Q: What does ML-r2SCAN with HSE06 band edges give for the Bi self-interstitial in BiK₃O₄ (#2) (remark: further charges may be stable)?
A: The transition level above valence band (0/-1) is 2.60 eV.

Q: What does ML-HSE06 give for As on Se's site in AgIn2AsSe2 (I-4m2) (remark: further charges may be stable)?
A: The transition level above valence band (0/-1) is 0.57 eV.

Task: estimate the ML-r2SCAN+rVV10 with HSE06 band edges result for a H antisite on the F site in Rb₄H₂ClF (#10) (remark: further charges may be stable).
Answer: transition level above valence band (0/-1) 3.62 eV

Task: estimate the ML-HSE06 result for Hf on Al's site in Ca3Al2N4 (C2/c) (remark: further charges may be stable).
Answer: transition level above valence band (0/-1) 3.61 eV

Task: estimate the ML-DD-RSH-CAM result for Ag on the Zn site in ZnBa₂Sb₂ (#72) (remark: further charges may be stable).
Answer: transition level above valence band (0/-1) 0.00 eV

Q: What does ML-HSE06 give for a Bi monovacancy in BiKO₂ (#194) (remark: further charges may be stable)?
A: The transition level above valence band (0/-1) is 0.78 eV.

Q: What does ML-r2SCAN with HSE06 band edges give for Al on the Sr site in TaGaSrO₅ (#15) (remark: further charges may be stable)?
A: The transition level above valence band (0/-1) is 4.37 eV.

Task: estimate the ML-HSE06 result for Rh vacancy in CsRhMo2O8 (P-3m1) (remark: further charges may be stable).
Answer: transition level above valence band (0/-1) 1.32 eV

Q: What does ML-HSE06 give for N on the O site in Te₂SeO₇ (#31) (remark: further charges may be stable)?
A: The transition level above valence band (0/-1) is 1.28 eV.

Task: estimate the ML-r2SCAN with HSE06 band edges result for a Ca monovacancy in CaSr₃B₈O₁₆ (#32) (remark: further charges may be stable).
Answer: transition level above valence band (0/-1) 1.60 eV

Q: What does ML-DD-RSH-CAM give for a Cs antisite on the Ga site in GaCsP₂ (#14) (remark: further charges may be stable)?
A: The transition level above valence band (0/-1) is 1.03 eV.

Q: What does ML-DD-RSH-CAM give for a N antisite on the Si site in InSi₃N₅ (#19) (remark: further charges may be stable)?
A: The transition level above valence band (0/-1) is 3.34 eV.

Q: What does ML-HSE06 give for W vacancy in BaWO4 (I41/a) (remark: further charges may be stable)?
A: The transition level above valence band (0/-1) is 3.55 eV.

Task: estimate the ML-r2SCAN+rVV10 with HSE06 band edges result for N on S's site in Ba2P2S6 (P21/c) (remark: further charges may be stable).
Answer: transition level above valence band (0/-1) 1.33 eV

Q: What does ML-r2SCAN with HSE06 band edges give for F on the O site in PdCa₂O₄ (#55) (remark: further charges may be stable)?
A: The transition level above valence band (0/-1) is 2.01 eV.

Task: estimate the ML-DD-RSH-CAM result for N on the O site in calcium metaphosphate (#9) (remark: further charges may be stable).
Answer: transition level above valence band (0/-1) 4.56 eV

Q: What does ML-HSE06 give for N on the P site in iron tetraphosphide (#14) (remark: further charges may be stable)?
A: The transition level above valence band (0/-1) is 1.79 eV.

Task: estimate the ML-r2SCAN with HSE06 band edges result for a H interstitial in NZrO (#139) (remark: further charges may be stable).
Answer: transition level above valence band (0/-1) 1.64 eV

Task: estimate the ML-HSE06 result for a S monovacancy in Ti₂TeS₆ (#12) (remark: further charges may be stable).
Answer: transition level above valence band (0/-1) 0.49 eV

Q: What does ML-r2SCAN+rVV10 with HSE06 band edges give for a F monovacancy in PrRbF₄ (#13) (remark: further charges may be stable; 4f levels left out)?
A: The transition level above valence band (0/-1) is 8.12 eV.

Task: estimate the ML-HSE06 result for the Se self-interstitial in Ge₂SSe (#160) (remark: further charges may be stable).
Answer: transition level above valence band (0/-1) 0.22 eV

Q: What does ML-r2SCAN with HSE06 band edges give for O on the N site in MgBa₄Si₂N₆ (#70) (remark: further charges may be stable)?
A: The transition level above valence band (0/-1) is 2.65 eV.

Task: estimate the ML-r2SCAN with HSE06 band edges result for Cr on the Y site in yttrium carbodiimide (#12) (remark: further charges may be stable).
Answer: transition level above valence band (0/-1) 2.46 eV

Task: estimate the ML-DD-RSH-CAM result for a Mo antisite on the Sb site in Mo₃Sb₂O₁₂ (#60) (remark: further charges may be stable).
Answer: transition level above valence band (0/-1) 4.44 eV